{"formula": "YBSe3", "sg": "Pna2_1, No. 33", "xc": "ML-r2SCAN shifted to the HSE06 gap", "Abbe value": 9.2}
{"formula": "Co3TiIr4", "sg": "P4/mmm, No. 123", "xc": "ML-r²SCAN", "total solar absorptance of an opaque surface [%]": 33.8}
{"formula": "La2CaMg9", "sg": "R-3m, No. 166", "xc": "ML-r²SCAN", "lowest Drude plasma frequency [eV]": 3.03}
{"formula": "NaGdW2O8", "sg": "P-31m, No. 162", "xc": "ML-r²SCAN", "energy offset between the first and second valence bands [eV]": 0.005}
{"formula": "Ba3Si11", "sg": "P4/mmm", "xc": "ML-r²SCAN", "ε′(633 nm)": 4.1}
{"formula": "Ca2VBiO6", "sg": "R-3, No. 148", "xc": "ML-r²SCAN", "hole polaron binding energy [meV]": 189}
{"formula": "CeGdZn2P2O2", "sg": "P4mm, No. 99", "xc": "ML-r2SCAN shifted to the HSE06 gap", "predicted blueshift of the absorption onset from the bandgap [eV]": 0.384}
{"formula": "Rb2O2H2SF4", "sg": "Cmc2_1, No. 36", "xc": "ML-r²SCAN", "longitudinal sound velocity [km/s]": 3.15}
{"formula": "Al2SnO4", "sg": "Ama2", "xc": "ML-r²SCAN", "maximum shear piezoelectric charge constant [pC/N]": 35}
{"formula": "Sc2Ru2Pd15", "sg": "R-3m, No. 166", "xc": "ML-r²SCAN", "reflectance at a wavelength of 650 nm [%]": 65.1}
{"formula": "Pb18H30O24Ni3", "sg": "C2", "xc": "ML-r2SCAN+rVV10", "c-axis electron effective mass [m₀]": 0.63}
{"formula": "HgNi2WO6", "sg": "R3, No. 146", "xc": "ML-r2SCAN+U shifted to the HSE06 gap", "predicted blueshift of the absorption onset from the bandgap [eV]": 0.314}
{"formula": "CoAsP", "sg": "P21/c", "xc": "ML-r²SCAN", "mean imaginary dielectric constant ε₂ due to interband transitions at wavelengths of 800 to 2500 nm": 7.2}
{"formula": "IrMoO6", "sg": "R-3", "xc": "ML-r²SCAN", "ρλ figure of merit along the worst transport axis [×10⁻¹⁶ Ω m²]": 66}
{"formula": "TiNi4Pt", "sg": "F-43m, No. 216", "xc": "ML-r²SCAN", "ratio of absorption cross-section to particle volume for a small sphere suspended in water at wavelengths of 400 to 700 nm [μm²/μm³]": 11.3}
{"formula": "Li3VO4·8H2O", "sg": "P1", "xc": "ML-r2SCAN+rVV10", "hole density-of-states effective mass [m₀]": 16.6}
{"formula": "AgGaSnS4", "sg": "I-4, No. 82", "xc": "ML-r2SCAN+rVV10 and r2SCAN", "vibrational frequency with the highest IR intensity [1/cm]": 326}
{"formula": "Ca7Mn7Al2ZnSe18", "sg": "I-4m2, No. 119", "xc": "ML-r²SCAN", "electron–LO-phonon coupling constant α_e": 1.70}
{"formula": "MgRhAuZn", "sg": "F-43m, No. 216", "xc": "ML-r²SCAN", "ratio of absorption cross-section to particle volume for a small sphere suspended in water at wavelengths of 700 to 1350 nm [μm²/μm³]": 6.12}
{"formula": "ZrSi3S8", "sg": "P2_1, No. 4", "case": "arsenic substitutional on sulfur, in the growth environment that most promotes this defect", "xc": "ML-r2SCAN+rVV10 with HSE06 band edges", "remark": "further charges may be stable", "formation energy in the +1 charge state with the Fermi level at the valence band maximum [eV]": 0.50}
{"formula": "Li2GaS3", "sg": "Cc, No. 9", "xc": "ML-r²SCAN", "vibrational free energy at 298 K [meV per atom]": 9}
{"formula": "Ce5Zn2Ge", "sg": "I4/mcm", "xc": "ML-r²SCAN", "DOS at E_F [per eV per atom]": 1.28}
{"formula": "RbCa2Sb2TeH6N8", "sg": "C2/c, No. 15", "xc": "ML-r2SCAN+rVV10", "atomic volume [Å³ per atom]": 15.1}
{"formula": "Ba2Ra3Mg4O9", "sg": "Immm, No. 71", "xc": "ML-r²SCAN", "electron polaron mass [m₀]": 0.92}